These calculated values have been blurred a little, so none is exact.

The approximate r2SCAN+rVV10 with HSE06 band edges functional places the valence band offset ΔEv (positive if lower in the substrate) for cubic Ge(100) deposited on cubic ZnGa₂O₄(100) at 3.0 eV.
Q: What is the approximate r2SCAN (VASP, relaxed) change in electron Schottky barrier height for In for Ge in the film (site 7, with 7 Ti and 1 Ge as neighbours) at a contact of amorphous Ti0.50Ge0.50 on Ge, sample 1? A: 0.02 eV.
Property: pairing energy for neutral defects (energy released on pairing); system: a N-for-S substitution neighboring a H interstitial defect in 2H-molybdenum disulfide; approximate HSE06 value: 3.01 eV.
Based on approximate r2SCAN (VASP, relaxed), the segregation energy E_seg from the bulk for substitutional In on Si site 4 (1 Ti and 4 Si neighbors) in layer 3 of the a-Ti₀.₅₀Si₀.₅₀/Si interface (sample 2) is estimated at about -1.2 eV.
For reference, the approximate PBE0 transition level (-1/-3) above Ev for an Al-for-Hf substitution neighboring a Ca-for-Hf substitution in monoclinic hafnium oxide (remark: the host may rearrange around Al_Hf–Ca_Hf(-1)) is 2.1 eV.
The migration barrier for 3D diffusion for In diffusing interstitially in Sc₂O₃ (scandium oxide) (Ia3̄, no. 206, bixbyite, q = +1), according to approximate r2SCAN, is about 1.2 eV.
Turning to As diffusing interstitially in Sc₂O₃ (scandium oxide) (Ia3̄, no. 206, bixbyite, q = -1), the approximate r2SCAN migration barrier for 3D diffusion amounts to about 1.35 eV.
Turning to a Zn-for-Cu substitution neighboring a H interstitial defect in Cu₂O (cuprous oxide) (Pn3̄m, no. 224), the approximate HSE06 acceptor level (0/-1) above Ev amounts to about 2.23 eV.
In the approximate HSE06 description of Ba on Hf's site next to C on O's site in monoclinic HfO2 (P21/c), the metastable donor level (+1/0) below Ec is 2.3 eV.
Q: What is the approximate HSE06 with spin–orbit coupling segregation energy E_seg from the bulk for Ga-doped a-Ti₀.₅₀(Si,Ge)0.50/Si₀.₅Ge₀.₅ contact sample 4 (dopant on Si site 1, plane 3, coordination: 3 Ge + 1 Si)? A: -0.77 eV.
Within the approximate HSE06 approximation, the metastable transition level (-3/-4) below Ec for a Zr-for-Si substitution neighboring a vacant Si site in low quartz (silica) (remark: Zr_Si–v_Si(-4) can rearrange into a lower defect; Zr_Si–v_Si(-4) has rearranged away from the named sites; Zr_Si–v_Si(-4) may not be converged; Zr_Si–v_Si can rearrange into a lower defect) takes the value about 2.40 eV.
For reference, the approximate HSE06 pairing energy for (Ga_In–Fᵢ)• from Ga_In× + Fᵢ• (energy released on pairing) for a Ga-for-In substitution neighboring a F interstitial defect in bixbyite indium oxide (Ia3̄, no. 206) (remark: Ga_In–F_i(+1) can rearrange into a lower defect; Ga_In–F_i(+1) is lower with its parts further apart; Ga_In–F_i can rearrange into a lower defect; F_i(+1) can rearrange into a lower defect; F_i can rearrange into a lower defect) is about 0.7 eV.
With the approximate HSE06 functional, the migration barrier Em in the [1 0 1] direction for As migration by the interstitial mechanism in ZrO2 (P21/c, monoclinic, charge +5) works out to 2.46 eV.
This section concerns 1L-TiNBr/1L-SnS (remark: unreliable, as it has next to no gap), whose conduction band offset ΔEc (positive if lower in the bottom layer) in approximate r2SCAN+rVV10 with HSE06 band edges is about -1.52 eV.
The value we adopt for the approximate r2SCAN migration barrier ΔEm in all three dimensions (upper limit) of Sn migration by the interstitial mechanism in SiO2 (P3221, α-quartz, charge 0) (remark: r2SCAN's barrier changed by +0.57 eV from the smaller supercell to the larger, so it may not be converged in the cell's size; The lowest form's or the saddle's largest moves, in the smaller cell and then in HSE06, add up to over 0.8 Å, so HSE06's value is less sure) is about 1.7 eV.
Entry for YPt3 on 6H-SiC(0001) (remark: this method failed its lab check): approximate r2SCAN with HSE06 band edges p-SBH = 1.74 eV.
